{"formula": "Mg2IrAg", "sg": "F-43m, #216", "xc": "ML-r2SCAN", "bulk modulus of elasticity [GPa]": 109}
{"formula": "Ga2CaO3", "sg": "Cc, #9", "xc": "ML-r2SCAN", "bulk modulus of elasticity [GPa]": 79}
{"formula": "Ba3Ga2Se6", "sg": "C2/c, #15", "xc": "ML-r2SCAN+rVV10", "bulk modulus of elasticity [GPa]": 33}
{"formula": "CaI2", "sg": "Pbcn, #60", "xc": "ML-r2SCAN+rVV10", "bulk modulus of elasticity [GPa]": 18}